{"compound": "YScS2Br2", "space_group": "Pmm2", "method": "ML-r2SCAN+rVV10", "m_h [m₀]": 0.78}
{"compound": "Zn2MnNbO6", "space_group": "I4/mmm", "method": "ML-r2SCAN+U", "m_h [m₀]": 1.87}
{"compound": "Be2ErRuO6", "space_group": "P2_1/c", "method": "ML-r2SCAN", "m_h [m₀]": 4.6}
{"compound": "scheelite-type NaSmW2O8", "space_group": "I-4", "method": "ML-r2SCAN", "m_h [m₀]": 3.5}
{"compound": "Ca2BeTe3", "space_group": "Cc", "method": "ML-HSE06 with spin-orbit coupling where it matters, averaged at 300 K, over all directions", "average hole effective mass (HSE06) [m₀]": 0.73}
{"compound": "TlMnTe", "space_group": "P2_1/c", "method": "ML-r2SCAN", "m_h [m₀]": 1.00}
{"compound": "Cu2Mo(NH3)4(CN)8", "space_group": "Fdd2", "method": "ML-r2SCAN+rVV10", "m_h [m₀]": 9.5}
{"compound": "RbTl2ZnFe3Ni2Br18", "space_group": "P312", "method": "ML-r2SCAN+U+rVV10", "m_h [m₀]": 3.03}
{"compound": "Th3TiO8", "space_group": "I-42m", "method": "ML-r2SCAN", "m_h [m₀]": 2.16}
{"compound": "Ba7ZnAg2N3F11", "space_group": "Pm", "method": "ML-r2SCAN", "m_h [m₀]": 2.26}
{"compound": "MnVF4", "space_group": "Cmmm", "method": "ML-r2SCAN+U+rVV10", "m_h [m₀]": 11.5}
{"compound": "Ba3TaF11", "space_group": "Fmmm", "method": "ML-r2SCAN+rVV10", "m_h [m₀]": 8.0}
{"compound": "Cs2CaCdMo2F14", "space_group": "P-1", "method": "ML-r2SCAN+U", "m_h [m₀]": 29.5}
{"compound": "C14H14BrNO", "space_group": "P-1", "method": "ML-r2SCAN+rVV10", "m_h [m₀]": 8.2}
{"compound": "ZrNpSn2Br12", "space_group": "Pm", "method": "ML-r2SCAN+rVV10", "m_h [m₀]": 1.57}
{"compound": "RbK2GaN2", "space_group": "C2/c", "method": "ML-r2SCAN+rVV10", "m_h [m₀]": 3.6}